Predictions of a model fitted to DFT for real and hypothetical materials (not calculations)

Q: What does ML-r2SCAN+rVV10 give for the MgS (100) (Fm-3m)/PbTiO3 (100) (P4mm) interface, lattice match 2?
A: The interface dipole is 0.44 eV.

Task: estimate the ML-r2SCAN+rVV10 result for P63/mmc Zr(0001) on P21/c Ca3WO6(010).
Answer: interface dipole 1.25 eV